Rough figures, taken from calculations and perturbed at random.

This section concerns a film of half-Heusler TaRuSb(110) on rhombohedral Ba2BiSbO6(10-14), whose valence band lineup (TaRuSb measured from Ba2BiSbO6) in approximate r2SCAN+rVV10 with HSE06 band edges is 1.71 eV.
Checked the approximate r2SCAN+rVV10 with HSE06 band edges valence band lineup (CuAlTe2 measured from ZrSiO4) for I-42d CuAlTe2(001) on I41/amd ZrSiO4(110) and got about 3.7 eV.
Our approximate r2SCAN+rVV10 with HSE06 band edges estimate of the valence band lineup (CaCrO4 measured from SrCaSi) for a film of zircon-type CaCrO4(110) on orthorhombic SrCaSi(100) is -2.71 eV.
If you need the valence band lineup (WS2 measured from Ca3GeO) for a film of hexagonal WS2(0001) on orthorhombic Ca3GeO(011), approximate r2SCAN+rVV10 with HSE06 band edges gives -0.55 eV.
We report the approximate r2SCAN+rVV10 with HSE06 band edges valence band lineup (CdSe measured from AlTaO4) for a film of hexagonal CdSe(10-10) on orthorhombic AlTaO4(010) as 1.76 eV.
The approximate r2SCAN+rVV10 with HSE06 band edges prediction for the valence band lineup (Ba3As2O8 measured from TlInSe2) of a film of rhombohedral Ba3As2O8(0001) on tetragonal TlInSe2(110) is about -2.67 eV.
We report the approximate r2SCAN+rVV10 with HSE06 band edges valence band lineup (CaMnO3 measured from ZrSe3) for a film of orthorhombic CaMnO3(001) on monoclinic ZrSe3(001) as about -1.38 eV.
For the valence band lineup (GeS measured from HgCdO2) for a film of orthorhombic GeS(100) on monoclinic HgCdO2(100), the approximate r2SCAN+rVV10 with HSE06 band edges value is about 1.73 eV.
Our approximate r2SCAN+rVV10 with HSE06 band edges estimate of the valence band lineup (SiO2 measured from GaP) for a film of trigonal SiO2(10-10) on cubic GaP(110) is -3.09 eV.
The approximate r2SCAN+rVV10 with HSE06 band edges result for the valence band lineup (BaGeF6 measured from SrO2) of R-3m BaGeF6(10-10) on I4/mmm SrO2(001) is -4.1 eV.
For the valence band lineup (Y2SiO5 measured from Pb3O4) of a film of monoclinic Y2SiO5(10-1) on orthorhombic Pb3O4(110), approximate r2SCAN+rVV10 with HSE06 band edges yields about -2.15 eV.
With approximate r2SCAN+rVV10 with HSE06 band edges, the valence band lineup (Ta2O5 measured from LaAlO3) for a film of monoclinic Ta2O5(100) on rhombohedral LaAlO3(0001) is about 0.74 eV.
